Machine-learning estimates, not calculations

monoclinic ZrO2 (space group P21/c), La on Zr's site next to W on Zr's site
functional: estimated hybrid DFT (HSE06)
pair binding energy for La_Zr⁻ + W_Zr⁰ ⇌ (La_Zr-W_Zr)⁻ (positive means attraction): 0.18 eV

4H-SiC (space group P63mc), F on C's site next to Sb on C's site
functional: ML-predicted hybrid DFT (HSE06)
pair binding energy for neutral defects (positive means attraction): 2.21 eV

o-hafnium dioxide (space group Pca2₁), complex of an oxygen vacancy and cadmium substituting for hafnium (V_O–Cd_Hf)
functional: surrogate hybrid DFT (HSE06)
pair binding energy for neutral defects (positive means attraction): 7.12 eV

α-aluminium oxide (space group R3̄c), complex of iron substituting for aluminum and boron substituting for aluminum (Fe_Al–B_Al)
functional: ML-estimated hybrid DFT (HSE06)
pair binding energy for B_Al⁰ + Fe_Al⁻ ⇌ (B_Al-Fe_Al)⁻ (positive means attraction): 0.39 eV

wurtzite AlN (space group P63mc), Ti on Al's site next to W on Al's site
functional: ML-hybrid DFT (HSE06)
pair binding energy for Ti_Al⁰ + W_Al⁻ ⇌ (Ti_Al-W_Al)⁻ (positive means attraction): 0.83 eV